Surrogate-model predictions

formula	method	remark	work of separation [J/m²]
CdSnP2(100) with a PbClF(001) overlayer	ML-r2SCAN+rVV10	-	0.46
LiOH(001) with a GeAsSe(001) overlayer	ML-r2SCAN+rVV10	-	0.25
LiPd(10-10) with a W5Si3(110) overlayer	ML-r2SCAN+rVV10	-	3.62
ThN(111) with a Cs(100) overlayer	ML-r2SCAN+rVV10	-	0.86
YIr2(111) with a Dy(10-10) overlayer	ML-r2SCAN+rVV10	-	3.64
SrF2(111) with a PtSi(101) overlayer	ML-r2SCAN+rVV10	this method failed a lab check: work of separation	0.56
ZrTe5(021) with a V(110) overlayer	ML-r2SCAN+rVV10	-	2.25
Nb(110) on NiGe(210) (MnP structure)	ML-r2SCAN+rVV10	this method has passed no lab check, and failed one on pairs that react	3.36
Cu2CdSiSe4(010) with a SrMoO4(101) overlayer	ML-r2SCAN+rVV10	-	0.39
rhombohedral Ga2O3(0001) with a GaAsO4(0001) overlayer	ML-r2SCAN+rVV10	-	2.41
NaCl(110) (rock salt type)–V(110) interface	ML-r2SCAN+rVV10	this method failed a lab check: a work of adhesion's change between two substrates	0.76
Fm-3m TiC(100) on Cmcm NbB(001)	ML-r2SCAN+rVV10	-	3.5
I41md NbP(001) on P-6m2 WN(10-10)	ML-r2SCAN+rVV10	-	3.97
TbMg(110) with a MnGa(001) overlayer	ML-r2SCAN+rVV10	-	2.57
ilmenite-type CaSnO3(10-14) with a BaZnF4(010) overlayer	ML-r2SCAN+rVV10	-	1.05
Im-3m Na(110) on Cmc21 Cs2S3(110)	ML-r2SCAN+rVV10	this method failed a lab check: work of separation	0.51
MgSiN2(100) (β-NaFeO2 type)–Ag(111) interface	ML-r2SCAN+rVV10	this method failed its lab check	1.29
IrGe(001) with a TbMg(110) overlayer	ML-r2SCAN+rVV10	-	3.03
NbB(001) with a Ni3S2(21-31) overlayer	ML-r2SCAN+rVV10	-	2.52
Ru2Si(010) with a Pt(110) overlayer	ML-r2SCAN+rVV10	-	4.24
TiC(001) (rock salt type)–Pb(001) interface	ML-r2SCAN+rVV10	this method has passed no lab check, and failed one on pairs that react	1.03
Mo3Si(100) with a Zr(10-10) overlayer	ML-r2SCAN+rVV10	-	4.88
MgH2(110) with a Mg2Si(110) overlayer	ML-r2SCAN+rVV10	-	1.09
HfSi2(101) (C49 type)–Nb(110) interface	ML-r2SCAN+rVV10	this method has passed no lab check, and failed one on pairs that react	3.86
Fd-3m YRh2(100) on R-3m KPrO2(10-14)	ML-r2SCAN+rVV10	this method failed a lab check: work of separation	1.29
BaMg2As2(10-11) with a TaB(111) overlayer	ML-r2SCAN+rVV10	this method failed a lab check: work of separation	1.7
Nb-terminated Nb2AlC(0001) (211 MAX type)–Pd(001) interface	ML-r2SCAN+rVV10	this method has passed no lab check, and failed one on pairs that react	5.7
Ga2O3(010) (β-gallia structure)–Mg(0001) interface	ML-r2SCAN+rVV10	this method failed a lab check: a work of adhesion's change between two substrates	2.5
Ge(110) with a NiAl(110) overlayer	ML-r2SCAN+rVV10	this method failed a lab check: work of separation	2.12
NiAl(110) on ZnO(10−10) (wurtzite structure)	ML-r2SCAN+rVV10	this method failed a lab check: a work of adhesion's change between two substrates	1.68
SrMoO4(001) with a LaCuO3(01-12) overlayer	ML-r2SCAN+rVV10	this method failed a lab check: work of separation	1.09
TmMg(100) with a Ti2C(100) overlayer	ML-r2SCAN+rVV10	-	2.43